Within ML-r²SCAN+rVV10, the Ir (001)–Ga2O3 (010) (β-gallia type) interface is found to have a spacing of 1.8 Å.

Within ML-r²SCAN+rVV10, the Ru (0001)–fluorite-type SrF2 (110) interface is found to have a spacing of 2.4 Å.